We used a machine-learned model to estimate what the named method would give for every value below; these are not calculations or measurements. Some random noise has been added.

Evaluating the best-site segregation energy (interface minus semiconductor interior) for substitutional In on the Si site at the SiGe(001) face beneath a layer of a-Ti₀.₈B₀.₂O₁.₆₃N₀.₁₈ (remark: an idealized interface; a learned potential made the glass) with estimated r²SCAN gives about -0.2 eV.
Entry for one Sc atom in an interstitial position at the boundary between Si(001) and a film of Na (remark: an idealized interface): estimated r²SCAN segregation energy per dopant atom = -1.7 eV.
The estimated r²SCAN segregation energy (final minus initial energy as the dopant leaves the semiconductor interior for the best interface site) for N substituting for Si at the Si(001) face beneath a layer of Mo₃Ga (remark: an idealized interface) is -1.85 eV.
We consider Be on a host lattice site at an interface site in the V₃Sn/Si(110) stack (remark: an idealized interface), for which the estimated r²SCAN interfacial segregation energy is about -2.2 eV.
What does estimated r²SCAN give for the solute segregation energy (energy with the dopant at its preferred interface site less that with it in the semiconductor) of a substitutional In atom sitting between the CoSi (FeSi type) film and the Si(110) surface (remark: an idealized interface)? -1.23 eV.
The estimated r²SCAN result for the interface segregation energy of Zn at an interstitial site at the LaGe (relaxed from COD 7222537)/Si(110) interface (remark: an idealized interface) is -2.5 eV.
Estimated r²SCAN predicts the interface segregation energy (lowest-energy interface site minus semiconductor bulk site) for VPt₂ (relaxed from COD 1538092) on Si(110) with the C-on-Si substitution at the interface (remark: an idealized interface) to be -0.59 eV.
Method: estimated r²SCAN; property: dopant segregation energy (positive if the dopant prefers the semiconductor interior to every interface site); structure: the B_Si substitutional defect at an interface site in the a-Hf₀.₇Al₀.₃O₁.₅₉N₀.₁₈/SiGe(001) stack (remark: an idealized interface; a learned potential made the glass); value: about -0.6 eV.
The estimated r²SCAN data give the segregation energy (dopant energy at the best interface site minus that inside the semiconductor) for an interface between ZrSi₂ and Ge(110) containing one Ta atom in an interstitial position (remark: an idealized interface) as -2.99 eV.
Entry for substitutional Bi on the Si site at the TaIr₃/Si(110) interface (remark: an idealized interface): estimated r²SCAN interfacial dopant segregation energy = about -1.6 eV.
What does estimated r²SCAN give for the dopant segregation energy (positive if the dopant prefers the semiconductor interior to every interface site) of interstitial Cr at the interface of Si(110) with an overlayer of ZrSi (remark: an idealized interface)? about -2.4 eV.
The segregation energy (energy change on moving the dopant from inside the semiconductor to its most stable interface site) obtained with estimated r²SCAN for the C-on-Si substitution at the interface of AuZn on Si(110) (remark: an idealized interface) is -0.43 eV.
According to estimated r²SCAN, the best-site segregation energy for the In_Si substitutional defect at the buried interface of FeB₄-covered SiGe(001) (remark: an idealized interface) equals -1.1 eV.
In estimated r²SCAN, the bulk-to-interface transfer energy (dopant energy at the best interface site minus that in the semiconductor) associated with the Ta₅Si₃/Si(111) heterointerface hosting a single Zn atom replacing Si (remark: an idealized interface) is -1.9 eV.
Within the estimated r²SCAN approximation, the segregation energy per dopant atom for an extra Cu atom between lattice sites at the interface of TiCu₂Al on SiGe(110) (remark: an idealized interface) takes the value about -1.9 eV.
Checked the estimated r²SCAN dopant segregation energy (positive if the dopant prefers the semiconductor interior to every interface site) for the Nb interstitial at the junction of NiAs₂ and Ge(001) (remark: an idealized interface) and got -2.6 eV.
Estimated r²SCAN predicts the segregation energy (final minus initial energy as the dopant leaves the semiconductor interior for the best interface site) for substitutional Al on the Si site at the boundary between Si(110) and a film of W (remark: an idealized interface) to be -0.78 eV.
The estimated r²SCAN prediction for the segregation energy per dopant atom of a single Be atom replacing Ge at the Ge(111) face beneath a layer of CuSe₂ (remark: an idealized interface) is -0.55 eV.
